Fe3K3SbO8 in #14 | ML-r²SCAN+rVV10 | largest local moment 3.8 μ_B
Mn3O6Li in #113 | ML-r²SCAN | largest local moment 3.0 μ_B